Estimates, from a fitted model

# ML-estimated bandgap [eV]; ML-estimated T_m [K]
RbAu0.3Fe0.7I3 1.59 700
BaSe<sub>2</sub>Zn 2.68 1500
Cs<sub>3</sub>Sb<sub>2</sub>I<sub>6</sub>Cl<sub>3</sub> 2.18 860
ScTlPt<sub>0.06</sub>S<sub>1.94</sub> 1.40 1500
Na<sub>8</sub>SnS<sub>6</sub> 2.86 1100
Sn<sub>3</sub>I<sub>2</sub>O<sub>2</sub> 1.96 820
Tb<sub>4</sub>Sn<sub>3</sub>Se<sub>12</sub> 0.85 1400
CaSbIO<sub>2</sub> 3.28 1200
Ag9As2PS12 1.86 910
Yb<sub>2</sub>BrClO<sub>2</sub> (P4/nmm, #129) 3.42 1600
BaCuSe<sub>0.08</sub>S<sub>0.92</sub>F 3.14 1400
AgIn<sub>0.94</sub>Sn<sub>0.06</sub>O<sub>2</sub> 2.98 1600
Zn<sub>0.9</sub>Cd<sub>0.1</sub>As 0.89 1000
Sn<sub>2</sub>H<sub>18</sub>C<sub>6</sub>Se 3.82 350
Hg<sub>0.1</sub>Bi<sub>2</sub>S<sub>0.18</sub>O<sub>2.82</sub> 2.66 1100
NaGdPdO<sub>3</sub> 1.66 1700
Bi<sub>0.7</sub>Sb<sub>0.3</sub>SI 1.62 780
Be<sub>0.15</sub>Fe<sub>1.85</sub>SiSe<sub>4</sub> 0.90 1200
HgGeSe<sub>2</sub> 1.14 760
Sr<sub>2</sub>SnTe<sub>4</sub> 0.88 1200
Rb<sub>2</sub>LiDyBr<sub>5.9</sub>Cl<sub>0.1</sub> 5.51 940
FeBi<sub>4</sub>Se<sub>7</sub> 0.37 1000
Ce<sub>2</sub>Si<sub>1.3</sub>Al<sub>0.5</sub>O<sub>3.5</sub>N<sub>4.7</sub> 2.94 1800
Ni<sub>0.17</sub>Co<sub>0.68</sub>V<sub>2</sub>Se<sub>4</sub> 0.35 1300